Q: What does ML-PBEsol+U give for K10Y3Sc3Fe2O17 (space group P1)?
A: The static ε_r is 15.4.

Task: estimate the ML-r²SCAN and HSE06 result for BaRhTeO6 (space group No. 149).
Answer: static ε_r 10.3

Q: What does ML-r²SCAN+U and HSE06 give for Fe6SiP4O19 (space group No. 18)?
A: The static ε_r is 8.3.

Task: estimate the ML-r²SCAN+U, with HSE06's ε∞ result for ordered Ti0.5Hf0.5O2 (space group No. 13).
Answer: static ε_r 32.7

Task: estimate the ML-r²SCAN and r²SCAN+rVV10 result for AgIn3Sb2S2 (space group No. 13).
Answer: static ε_r 16.9

Task: estimate the ML-r²SCAN and r²SCAN+rVV10 result for KCuPaS3 (space group No. 107).
Answer: static ε_r 13.5

Q: What does ML-r²SCAN give for CsPO2N2H4 (space group No. 96)?
A: The static ε_r is 5.64.

Q: What does ML-r²SCAN give for Hg7Sb16O47 (space group No. 107)?
A: The static ε_r is 14.0.

Q: What does ML-r²SCAN give for Sr3Mg3B4O12 (space group No. 156)?
A: The static ε_r is 9.4.

Task: estimate the ML-r²SCAN result for Ba5Tm8Mg4O21 (space group I4/m).
Answer: static ε_r 18.4

Q: What does ML-r²SCAN give for K2Ca2O3 (space group No. 12)?
A: The static ε_r is 9.1.

Q: What does ML-r²SCAN and r²SCAN+rVV10 give for Sr7MgAg14Ge7Se8S21 (space group No. 111)?
A: The static ε_r is 11.8.

Q: What does ML-r²SCAN give for SrH2P2O7 (space group No. 15)?
A: The static ε_r is 6.12.

Task: estimate the ML-r²SCANh result for Ba2Hg6ThTi7O24 (space group No. 146).
Answer: static ε_r 83

Q: What does ML-r²SCAN give for ordered SrBeAl1.2Ga0.8O5 (space group No. 5)?
A: The static ε_r is 9.7.

Q: What does ML-r²SCANh give for Rb4Sc2O9 (space group R-3c)?
A: The static ε_r is 9.1.

Task: estimate the ML-r²SCAN+U and HSE06 result for Sn4OF11 (space group P1).
Answer: static ε_r 11.7

Q: What does ML-r²SCANh give for C17H15BrO (space group No. 5)?
A: The static ε_r is 3.64.

Task: estimate the ML-r²SCAN+U and HSE06 result for ordered Sr0.4Ca0.6MnO2 (space group No. 9).
Answer: static ε_r 18.0

Task: estimate the ML-r²SCAN+U and HSE06 result for RbNiPdF6 (space group No. 5).
Answer: static ε_r 5.04

Task: estimate the ML-r²SCAN and r²SCAN+rVV10 result for indium(II) sulfide (InS) (space group No. 194).
Answer: static ε_r 9.0

Task: estimate the ML-r²SCAN result for RhYSe (space group P213).
Answer: static ε_r 25.7

Q: What does ML-r²SCAN and r²SCAN+rVV10 give for Sb2OSe2 (space group C2/m)?
A: The static ε_r is 51.3.

Q: What does ML-r²SCAN+U, with HSE06's ε∞ give for ScCrV2O8 (space group No. 12)?
A: The static ε_r is 12.4.

Task: estimate the ML-r²SCAN+U and HSE06 result for GaHfMoO6 (space group No. 102).
Answer: static ε_r 40.9

Q: What does ML-r²SCAN give for dilithium oxide (Li2O) (space group No. 166)?
A: The static ε_r is 7.4.

Task: estimate the ML-r²SCAN+U and HSE06 result for Li6CoBr8 (space group No. 225).
Answer: static ε_r 11.4

Q: What does ML-HSE give for ordered Cs0.2Rb0.8AlSiO4 (space group No. 81)?
A: The static ε_r is 6.51.

Q: What does ML-r²SCAN give for ZnGa2P2S (space group No. 31)?
A: The static ε_r is 10.6.

Q: What does ML-r²SCAN+U and HSE06 give for K2V(PO4)2 (space group No. 147)?
A: The static ε_r is 8.4.

Q: What does ML-r²SCAN give for Ba2H3Cl (space group No. 164)?
A: The static ε_r is 10.7.

Task: estimate the ML-r²SCANh result for Ba3WN4 (space group Pbca).
Answer: static ε_r 14.7